Estimated by a model fitted to DFT

crystal	symmetry	system	functional	remark	result
diamond	-	O_i [-2]	estimated r2SCAN	-	migration barrier 4.19 eV
cubic ZnTe	-	1NN complex of La at a site normally held by Zn with Cl at a site normally held by Te	surrogate HSE06	shallow levels aren't counted	+2/0 level, VBM-referenced 1.33 eV
wurtzite GaN	P63mc	Sc on Ga's site next to interstitial N	surrogate HSE06	-	complex binding energy, Sc_Ga(0) + N_i(-1) → Sc_Ga–N_i(-1) 0.68 eV
HfSiO4	I41/amd	Se on the O site paired with a O vacancy with charge -2, zircon-type	ML-r2SCAN	-	hopping barrier for long-range diffusion 4.49 eV
Si2N2O	Cmc21	interstitial C atoms in the +4 charge state, orthorhombic	surrogate HSE06	-	energy barrier for diffusion (excluding formation) 1.81 eV
molybdenite (MoS2)	P63/mmc	Sc atom occupying a Mo site next to a Zn_Mo substitution	ML-HSE06	shallow levels aren't counted	E(0/-1) − E_VBM 0.04 eV
silicon	-	interstitial Cl atom immediately neighbouring Sr at a site normally held by Si	ML-estimated HSE06	shallow levels aren't counted	+2/+1 ionization level above the VBM 0.03 eV
ZrO2	P42/nmc	migration of interstitial Ru, tetragonal, charge +2	ML-predicted r2SCAN	-	diffusion barrier 2.79 eV